This document contains no calculations or measurements, only machine-learned estimates of what each named method would give. Some random noise has been added.

For an interface holding Si at a dose of 2.4e14 cm^-2 between Mo(110) and Ti-ended TiB2(0001) (remark: this method has passed no lab check, and failed one on pairs that react), ML-r²SCAN+rVV10 gives the relaxed work of separation as 4.74 J/m2.
With the ML-DFT-r2SCAN functional, the relaxed separation energy per unit area for a film of Os(0001) on ZrO2-ended BaZrO3(001) with O impurities at 1.2e15 cm⁻² at the interface (remark: not checked against measurements) works out to 0.3 J/m2.
In the case of the selenium–sodium complex (Se(Ge)–Na(i)) in germanium (Ge), the binding energy (positive if they attract) (between neutral defects) from ML-DFT-HSE06 is 1.0 eV.
For the complex formed when an interstitial Cl atom joins a single Zn4V defect in elemental silicon, we find the ML-DFT-HSE06 sequential binding energy (energy with which the preformed neutral cluster holds one further neutral interstitial) to be 5.3 eV.
The incremental interstitial binding energy for an extra O atom between lattice sites added to a single NV defect in Ge (germanium) (remark: all defects neutral), according to ML-DFT-HSE06, is 1.9 eV.
Question: For the Y-Bi pair (Y_Ga–Bi_Sb) in zinc-blende GaSb (No. 216), what is the binding energy E_b (neutral defects, isolated defects minus complex) in ML-DFT-HSE06? Answer: about -0.1 eV.
At the ML-DFT-HSE06 level, the binding energy (separated minus paired, all defects neutral) for Bi on the Se sublattice directly beside the N_Se substitutional defect in MoSe2 monolayer is about 0.9 eV.
The ML-DFT-r2SCAN data give the interface segregation energy (referenced to the dopant inside the semiconductor, negative if the best interface site attracts it) for the Al_Si substitutional defect at the boundary between Si(001) and a film of AuSn (remark: an idealized interface) as about -1.4 eV.
Property: impurity-modified work of separation; system: the interface between Cr(110) and rock salt-type TaN(001) containing 0.40 ML of O (remark: this method has passed no lab check, and failed one on pairs that react); ML-r²SCAN+rVV10 value: 2.4 J/m2.
The interfacial segregation energy obtained with ML-DFT-r2SCAN for substitutional Be on the Si site at the Si(111) face beneath a layer of Ir2Si (remark: an idealized interface) is -1.9 eV.
Next is a pair made of tantalum in an interstitial position and hafnium in an interstitial position in 4H-carborundum, where ML-DFT-HSE06 puts the pairing energy (neutral pair from neutral constituents, positive means attraction) at 2.6 eV.
The work of separation after relaxation for the TiAl(101)/Hf-ended SrHfO3(010) interface with 10.0 atoms/nm² of F (remark: this method failed a lab check: a work of adhesion's change between two substrates), according to ML-r²SCAN+rVV10, is about 0.7 J/m2.
Property: work of separation after relaxation; system: the interface between Cu(111) and AlF3(01-12) containing 11.1 atoms/nm² of P (remark: not checked against measurements); ML-DFT-r2SCAN value: 0.1 J/m2.
This section concerns Hf at an interstitial site at the interface that Si(001) forms with Cr (remark: an idealized interface), whose segregation energy per dopant atom in ML-DFT-r2SCAN is -3.7 eV.
For reference, the ML-DFT-r2SCAN minimum segregation energy (interface minus semiconductor interior, at the most favourable site) for the Cl_i defect in the interfacial region of Ta2Co/Si(001) (remark: an idealized interface) is about -3.7 eV.
Q: What is the ML-DFT-HSE06 E$_{bind}$ for neutral pair from neutral constituents (energy cost of separating the pair) for the $\mathrm{Br_{Si}}$–$\mathrm{Cu_{Si}}$ center in diamond cubic Si (Fd$\bar{3}$m, No. 227)? A: 2.7 eV.
[ML-DFT-HSE06] The E_b (positive means attraction) for neutral defects for As on Hf's site next to Bi on O's site in monoclinic HfO2 (P21/c) is 4.38 eV.
Note on TiAl(101)/ZrO2-ended BaZrO3(001) with 9.7 atoms of N per square nanometre between film and substrate (remark: this method failed a lab check: a work of adhesion's change between two substrates): film-substrate work of separation (including relaxation, with the impurity remaining on the surface where it is more stable) with ML-r²SCAN+rVV10 is 1.4 J/m2.
